Values estimated by a neural network for materials that may not exist.

According to an ML model of a dielectric-dependent hybrid + SOC, the PbZr0.25Hf0.75O3/BaSnO3 interface, pseudomorphic on LaScO3(001) (remark: this method failed a lab check) has a CBO (second layer relative to the first layer) of -1.31 eV. According to ML-DFT (r2SCAN), a Sn8WO12(SO4)7(101) slab (C2, No. 5) (from the bulk band edges) has a VBM depth below vacuum of 8.57 eV. According to ML-DFT (r2SCAN), Co2TiGa (Fm-3m) has an estimated bandgap of 0.00 eV. According to ML-r2SCAN+rVV10, La2InCoSn3Os (Amm2, No. 38) has a compression modulus of 87 GPa. According to ML-r2SCAN+rVV10 with HSE06 band edges, P63/mmc BN(0001) on Cmme Pb2OClF(001) has a VBO (film relative to the substrate) of 0.42 eV. At the ML-DFT (r2SCAN) level, CaYGa2 (P4/mmm) shows an estimated bandgap of 0.00 eV. At the ML-r2SCAN+rVV10 with HSE06 band edges level, the single-layer WSe2/1T-TaSe2 interface (remark: this method failed a lab check) shows an n-SBH of 1.43 eV. According to ML-DFT (r2SCAN), La2NbRh3As4 (P-4m2, No. 115) has an unscreened plasma frequency of 2.78 eV. According to ML-DFT (r2SCAN), a neutral bismuth vacancy defect in Sc3BiP2 (P63/mmc, No. 194) (Bi-rich) has a defect formation enthalpy ΔHf of 1.40 eV. According to ML-hybrid DFT (HSE06), a dysprosium atom occupying a hafnium lattice site in HfS2 (P-3m1, No. 164) (remark: further charges may be stable; 4f levels left out) has a (0/−) CTL above the VBM of 0.00 eV. According to ML-DFT (r2SCAN), crystalline Al3V on amorphous HfO2 (remark: a learned potential made the glass) has an unrelaxed W_sep of 2.01 J m-2. According to ML-r2SCAN+rVV10, bilayer YTe3 (remark: this method failed a lab check) has a work of adhesion (Wad) of 0.380 J m-2.